# Estimates from a network trained on simulations for materials that may not exist

Crystal; Space group; Method; Static dielectric constant
ZrBeAg2TeSe3; R3; ML-HSEsol; 9.8